Estimates, from a fitted model

For each compound: ML-estimated Debye temperature θ_D [K]; ML-estimated thermal conductivity [W/(m K)]; ML-estimated Young modulus [gigapascals]
Ta3N 327 18.3 320
Sr2Fe2CuSb2O2 248 2.19 100
orthorhombic I2ORu (Immm) 171 3.08 53
Y0.02La1.98Te3 204 0.97 67
cubic TiZn0.68Ga2.32 (Pm-3m) 409 36.0 170
CeGe3Pt 254 13.8 120
CSTa2 358 24.5 250
Ba2EuMoS6 230 0.83 58
Pt3SbY2 (P4332) 238 11.9 140
C9H6CrS3 246 2.89 17
NdReGe3 263 7.8 140
NbCdSe2 212 2.89 76
Pb1.78Bi0.22Pd 158 14.4 62
monoclinic SrPt(PO4)2 (C2/m) 384 3.37 100
Hf0.04Zr0.96N0.935 551 68 390
Gd1.2Nb1.8Ir 222 11.8 110
Ba2TeS3 194 1.02 42
V4.25Ce0.75Si3 520 5.8 240
monoclinic Fe3ReO8 (P2_1/c) 506 6.2 210
CeRu2P2 353 9.9 210
CaSi2Mo2C 452 14.1 240
Sm3Pt6Sb5 200 10.7 100
Ga2GeSb 283 7.9 80
La3Co2C2N3 342 5.6 160